A fitted model's guesses for real and hypothetical materials (not simulated directly)

monoclinic Sn4Ir2Sr3 (#12)
functional: ML-r²SCAN
elastic constant C12: 44 GPa

tetragonal NbPd2Ge (#123)
functional: ML-r²SCAN
elastic constant C12: 143 GPa

InSb3(PO4)6 (R3)
functional: ML-r²SCAN+U
elastic constant C12: 34 GPa

hexagonal TlMgLa (#189)
functional: ML-r²SCAN
elastic constant C12: 25 GPa

cubic AlBiF6 (#225)
functional: ML-r²SCAN
elastic constant C12: 28 GPa

hexagonal PdMo10Bi3Mn2 (#182)
functional: ML-r²SCAN
elastic constant C12: 97 GPa

rhombohedral Pt2Mg3Ba2K (#160)
functional: ML-r²SCAN
elastic constant C12: 22 GPa

hexagonal AlCa6P5 (#193)
functional: ML-r²SCAN
elastic constant C12: 37 GPa

hexagonal Mg3Y2 (#191)
functional: ML-r²SCAN
elastic constant C12: 27 GPa

monoclinic WVMg2O6 (#14)
functional: ML-r²SCAN+U+rVV10
elastic constant C12: 144 GPa

hexagonal CuTmGe (#189)
functional: ML-r²SCAN
elastic constant C12: 54 GPa

tetragonal Ir2Ga6Cd2Zn (#129)
functional: ML-r²SCAN
elastic constant C12: 71 GPa

rhombohedral Sn2Zn7ScMg12Ba2 (#166)
functional: ML-r²SCAN
elastic constant C12: 26 GPa

monoclinic CNTS (Cu2NiSnS4) (#5)
functional: ML-r²SCAN
elastic constant C12: 62 GPa

rhombohedral In4Th2HfCaS11 (#160)
functional: ML-r²SCAN
elastic constant C12: 39 GPa

tetragonal GaInCo2Fe2Ca2 (#115)
functional: ML-r²SCAN
elastic constant C12: 31 GPa

SrY2Mg2Si7 (I4/mmm)
functional: ML-r²SCAN
elastic constant C12: 50 GPa

rhombohedral RhYbSr3O6 (#167)
functional: ML-r²SCAN
elastic constant C12: 81 GPa

orthorhombic Bi2Ag4ZnRa2As4 (#71)
functional: ML-r²SCAN+rVV10
elastic constant C12: 41 GPa

YCu2GaGe (P4/nmm)
functional: ML-r²SCAN
elastic constant C12: 53 GPa

tetragonal Ba7Ga2AgSb4Au2 (#115)
functional: ML-r²SCAN+rVV10
elastic constant C12: 24 GPa

TiAg3Mg4 (P4/mmm)
functional: ML-r²SCAN
elastic constant C12: 39 GPa

monoclinic Al5Ni6 (#11)
functional: ML-r²SCAN
elastic constant C12: 133 GPa

monoclinic NaOF2 (#5)
functional: ML-r²SCAN+rVV10
elastic constant C12: 17 GPa

Li8Ga5Co18Sn3Pd6 (P4/mmm)
functional: ML-r²SCAN
elastic constant C12: 66 GPa

hexagonal Sn6Ta6Hf (#191)
functional: ML-r²SCAN
elastic constant C12: 90 GPa

Ti4GePN2 (Cm)
functional: ML-r²SCAN
elastic constant C12: 112 GPa

NiPdSi (P4/nmm)
functional: ML-r²SCAN
elastic constant C12: 171 GPa

VMnAlPt (Pmmm)
functional: ML-r²SCAN
elastic constant C12: 110 GPa

CuFe(CO3)2 (C2)
functional: ML-r²SCAN+U
elastic constant C12: 96 GPa

monoclinic In2Ge7Se19 (#3)
functional: ML-r²SCAN+rVV10
elastic constant C12: 10 GPa

Nb3O7Cl (Cmmm)
functional: ML-r²SCAN
elastic constant C12: 88 GPa